Estimated by a model fitted to DFT

With ML-estimated r²SCAN+rVV10, we obtain for P63/mmc Mg(0001) on Pmn21 Cu2MgSiSe4(110) (remark: this method failed a lab check: work of separation) a W_sep of 0.56 J/m^2.
With ML-estimated r²SCAN+rVV10, we obtain for the Sn (110)/Nb6C5 (110) interface a W_sep of 2.43 J/m^2.
With ML-estimated r²SCAN+rVV10, we obtain for C2/m CuAl(001) on I41/amd WB(112) a W_sep of 2.96 J/m^2.
With ML-estimated r²SCAN+rVV10, we obtain for the TaNi2 (001)/ZrSiSe (001) interface a W_sep of 1.71 J/m^2.
Calculations on CaTiO3 (001) (orthorhombic perovskite structure) with a Na (110) overlayer with ML-estimated r²SCAN+rVV10 (remark: this method failed a lab check: a work of adhesion's change between two substrates) yield a W_sep of 0.69 J/m^2.
Calculations on the WB (112)/YSe (100) interface with ML-estimated r²SCAN+rVV10 yield a W_sep of 2.09 J/m^2.
With ML-estimated r²SCAN+rVV10, we obtain for Ca(111) on NiSi2(111) (fluorite structure) (remark: this method has passed no lab check, and failed one on pairs that react) a W_sep of 2.71 J/m^2.
Calculations on the TaSb2 (001)/cubic HfO2 (111) interface with ML-estimated r²SCAN+rVV10 (remark: this method failed a lab check: work of separation) yield a W_sep of 1.59 J/m^2.
Calculations on the SrTl (110)/Ta (111) interface with ML-estimated r²SCAN+rVV10 yield a W_sep of 2.14 J/m^2.
With ML-estimated r²SCAN+rVV10, we obtain for the Ta6S (10-1)/ScB12 (110) interface a W_sep of 4.87 J/m^2.
With ML-estimated r²SCAN+rVV10, we obtain for the NiB (111)/Mo (100) interface a W_sep of 4.54 J/m^2.
Calculations on the MnPS3 (001)/PbF4 (001) interface with ML-estimated r²SCAN+rVV10 yield a W_sep of 0.37 J/m^2.
With ML-estimated r²SCAN+rVV10, we obtain for W-terminated W2B (001) (CuAl2 structure) with a Ca (001) overlayer (remark: this method has passed no lab check, and failed one on pairs that react) a W_sep of 2.49 J/m^2.
With ML-estimated r²SCAN+rVV10, we obtain for the Cu3NbSe4 (110)/InS (100) interface a W_sep of 0.41 J/m^2.
With ML-estimated r²SCAN+rVV10, we obtain for the HgCdTe2 (112) [zincblende (110)]/cubic GaN (110) interface a W_sep of 0.82 J/m^2.
Calculations on the Pt6Si5 (001)/Cd (0001) interface with ML-estimated r²SCAN+rVV10 yield a W_sep of 1.97 J/m^2.
With ML-estimated r²SCAN+rVV10, we obtain for CeO2 (111) (fluorite structure) with a Bi (0001) overlayer (remark: this method failed a lab check: a work of adhesion's change between two substrates) a W_sep of 0.38 J/m^2.
Calculations on the ThNi2 (10-10)/YP (100) interface with ML-estimated r²SCAN+rVV10 yield a W_sep of 2.19 J/m^2.
With ML-estimated r²SCAN+rVV10, we obtain for the rhombohedral Ga2O3 (01-12)/ZnPtF6 (01-12) interface a W_sep of 0.78 J/m^2.
With ML-estimated r²SCAN+rVV10, we obtain for Pm-3m TbZn(100) on Pmc21 AlInN2(100) [wurtzite (11-20)] (remark: this method failed a lab check: work of separation) a W_sep of 3.08 J/m^2.
With ML-estimated r²SCAN+rVV10, we obtain for the Li2PdO2 (001)/ZnSnAs2 (100) interface a W_sep of 0.64 J/m^2.
With ML-estimated r²SCAN+rVV10, we obtain for the KBr (110)/BeO (11-20) interface a W_sep of 0.35 J/m^2.
With ML-estimated r²SCAN+rVV10, we obtain for the ZrH2 (101)/PtSe2 (0001) interface a W_sep of 0.94 J/m^2.
With ML-estimated r²SCAN+rVV10, we obtain for I-4 ZnAl2Te4(100) on F-43m InAs(100) a W_sep of 0.9 J/m^2.
With ML-estimated r²SCAN+rVV10, we obtain for Pm-3m Ti3AlC(100) on F-43m GaAs(110) (remark: this method failed a lab check: work of separation) a W_sep of 1.88 J/m^2.
With ML-estimated r²SCAN+rVV10, we obtain for the PaIr3 (100)/trigonal La2O3 (0001) interface (remark: this method failed a lab check: work of separation) a W_sep of 1.76 J/m^2.
Calculations on the FeAs2 (010)/CuInTe2 (110) interface with ML-estimated r²SCAN+rVV10 yield a W_sep of 0.61 J/m^2.
With ML-estimated r²SCAN+rVV10, we obtain for the Ag (100)/Ba3SiO5 (001) interface (remark: this method failed a lab check: work of separation) a W_sep of 0.67 J/m^2.
With ML-estimated r²SCAN+rVV10, we obtain for the BeF2 (10-10)/GaF3 (01-12) interface a W_sep of 1.91 J/m^2.
With ML-estimated r²SCAN+rVV10, we obtain for the ZrTe (10-10)/RbCaF3 (110) interface (remark: this method failed a lab check: work of separation) a W_sep of 0.41 J/m^2.
With ML-estimated r²SCAN+rVV10, we obtain for the WC (10-11)/AcH2 (111) interface a W_sep of 2.64 J/m^2.
With ML-estimated r²SCAN+rVV10, we obtain for the TbN (100)/SnSe (111) (Cmcm) interface a W_sep of 0.82 J/m^2.